Machine-learning estimates, not calculations

We ran estimated HSE06 hybrid DFT on the (Sr_Zn + Sn_Zn) complex in wurtzite ZnO (remark: shallow levels aren't counted) and found that its transition level ε(2+/+) measured from the VBM is 2.4 eV. We ran ML-estimated HSE06 hybrid DFT on the (Ta_Al + Fe_Al) complex in wurtzite AlN and found that its binding energy (positive means attraction) for EF at midgap is 0.85 eV. When the (Hᵢ + As_O) complex in HfO₂ (space group Pca2₁, No. 29) is calculated with ML-estimated HSE06 hybrid DFT (remark: shallow levels aren't counted), the transition level ε(6+/4+) measured from the VBM is 1.5 eV. When the (Sr_Ga + Ca_Ga) complex in monoclinic Ga₂O₃ is calculated with surrogate HSE06 hybrid DFT, the binding energy (positive means attraction) for Ca_Ga⁰ + Sr_Ga⁰ -> (Ca_Ga–Sr_Ga)⁰ is 0.54 eV. When the (Mg_Ga + Cu_Ga) complex in wurtzite GaN (space group P6₃mc, No. 186) is calculated with ML-estimated HSE06 hybrid DFT, the binding energy (positive means attraction) for neutral pair from neutral constituents is 0.37 eV. When the (Sc_Al + Cd_Al) complex in theta-Al₂O₃ is calculated with estimated HSE06 hybrid DFT (remark: shallow levels aren't counted), the transition level ε(+/0) measured from the VBM is 0.43 eV. When C migration by the vacancy mechanism in ZrO2 (space group P42/nmc) (tetragonal, on O's site, paired with a vacancy of O, charge 0) is calculated with ML-r2SCAN meta-GGA, the migration barrier is 1.47 eV. When Au migration by the interstitial mechanism in SiC (space group F-43m) (3C, charge -1) is calculated with ML-predicted HSE06 hybrid DFT, the migration barrier is 1.78 eV. We ran ML-r2SCAN meta-GGA on tungsten hopping between interstitial positions in zinc-blende InP (space group F4̄3m, No. 216) (q = +4) and found that its migration barrier is 1.92 eV. We ran ML-predicted HSE06 hybrid DFT on an interstitial vanadium atom neighboring sulfur on a lattice site in diamond-cubic Ge and found that its binding energy (positive means attraction) for S_Ge⁰ + vanadiumᵢ⁰ -> (S_Ge–vanadiumᵢ)⁰ is 1.42 eV. When Be on Ca's site next to interstitial H in CaF2 (space group Fm-3m) is calculated with ML-estimated HSE06 hybrid DFT (remark: shallow levels aren't counted), the transition level ε(2+/+) measured down from the CBM is 8.8 eV. We ran ML-estimated HSE06 hybrid DFT on the (Zr_W + Ta_W) complex in 2H-WSe₂ and found that its binding energy (positive means attraction) for EF at the VBM is 0.15 eV. When the (La_C + Au_C) complex in C (space group Fd3̄m, No. 227) is calculated with ML-predicted HSE06 hybrid DFT, the binding energy (positive means attraction) for EF at the CBM is 1.4 eV. We ran estimated HSE06 hybrid DFT on the (Ge_In + Ge_In) complex in bixbyite In₂O₃ and found that its binding energy (positive means attraction) for neutral pair from neutral constituents is -0.3 eV. We ran surrogate r2SCAN meta-GGA on As migration by the interstitial mechanism in ZnSe (space group F-43m) (zinc-blende, charge 0) and found that its migration barrier is 0.58 eV. When an interstitial vanadium atom neighboring silver on a lattice site in diamond cubic Si is calculated with surrogate HSE06 hybrid DFT, the binding energy (positive means attraction) for neutral pair from neutral constituents is 2.04 eV. When the (P_N + Mg_B) complex in cubic BN is calculated with estimated HSE06 hybrid DFT (remark: shallow levels aren't counted), the transition level ε(+/0) measured from the VBM is 1.74 eV. We ran estimated HSE06 hybrid DFT on the (Beᵢ + Cd_W) complex in 2H-WS₂ (space group P6₃/mmc, No. 194) and found that its binding energy (positive means attraction) for Cd_W²⁻ + Beᵢ²⁺ -> (Cd_W–Beᵢ)⁰ is 2.39 eV. We ran ML-estimated HSE06 hybrid DFT on the (Ta_Hf + Mg_Zr) complex in ordered Hf₀.₅Zr₀.₅O₂ (space group Pc, No. 7) (ordered arrangement of the alloy atoms) and found that its binding energy (positive means attraction) for EF at the CBM is -0.77 eV. When silicon-vacancy-assisted migration of silicon-site platinum in orthorhombic NiSi (space group Pnma, No. 62) is calculated with ML-estimated r2SCAN meta-GGA, the migration barrier is 1.84 eV.